* Be0.8Ge0.2O1.2 in contact with 4H-SiC: ML-r2SCAN with hybrid band edges (remark: a learned potential made the glass; this method failed a lab check) electron barrier 1.11 eV
* SrPbN2 (P4/mmm): ML-r2SCAN+rVV10 energy of formation -0.16 eV/atom
* Y5Ag4Ga4 (No. 87): ML-r2SCAN estimated band gap 0.00 eV
* Cs2ScCl5 (No. 14), (100) facet: ML-r2SCAN+rVV10 ionization energy 6.29 eV